Compound  Theory  Remark  Young's modulus [GPa]
amorphous Sn44In31Zn18W7 oxide  ML-r2SCAN+rVV10  a learned potential made the glass  110
amorphous As21Ga7Se72  ML-r2SCAN+rVV10  a learned potential made the glass  16
glassy tantalum zirconium aluminum oxide (Zr/(Ta+Zr+Al) = 0.25, Al/(Ta+Zr+Al) = 0.08)  ML-r2SCAN+rVV10  a learned potential made the glass  102
glassy silicon titanium oxide (Si0.62Ti0.38O2)  ML-r2SCAN+rVV10  a learned potential made the glass  66
a-Fe–B–P (62 at.% Fe, 20 at.% B and 18 at.% P)  ML-r2SCAN  a learned potential made the glass; the modulus is about 15% above a fully relaxed glass's  174
glassy tin zirconium tungsten gallium oxide (Zr/(Sn+Zr+W+Ga) = 0.3, W/(Sn+Zr+W+Ga) = 0.18, Ga/(Sn+Zr+W+Ga) = 0.06)  ML-r2SCAN+rVV10  a learned potential made the glass  107
glassy indium silicon tin oxide (Si/(In+Si+Sn) = 0.3, Sn/(In+Si+Sn) = 0.26)  ML-r2SCAN+rVV10  a learned potential made the glass  97
amorphous La29S10Se61  ML-r2SCAN+rVV10  a learned potential made the glass  41
glassy Co–Si–B–P (57 at.% Co, 6 at.% Si, 14 at.% B and 23 at.% P)  ML-r2SCAN  a learned potential made the glass; the modulus is about 15% above a fully relaxed glass's  181
glassy SiYBON (25.2 at.% Si, 14.8 at.% Y, 3.5 at.% B, 13.6 at.% O and 42.9 at.% N)  ML-r2SCAN+rVV10  a learned potential made the glass  154
glassy Ga/Sn-doped In2O3 (11 cation % Ga and 8 cation % Sn)  ML-r2SCAN+rVV10  a learned potential made the glass  111
amorphous Sb60Zn24Ge16 oxide  ML-r2SCAN+rVV10  a learned potential made the glass  85
glassy hafnium lanthanum tantalum silicon oxide (La/(Hf+La+Ta+Si) = 0.33, Ta/(Hf+La+Ta+Si) = 0.25, Si/(Hf+La+Ta+Si) = 0.08)  ML-r2SCAN+rVV10  a learned potential made the glass  100
glassy silicon magnesium tantalum oxide (Mg/(Si+Mg+Ta) = 0.19, Ta/(Si+Mg+Ta) = 0.15)  ML-r2SCAN+rVV10  a learned potential made the glass  74
amorphous Hf65Sr31Ta4 oxynitride with 35% N  ML-r2SCAN+rVV10  a learned potential made the glass  107
amorphous In68Sn22Zn10 oxide  ML-r2SCAN+rVV10  a learned potential made the glass  111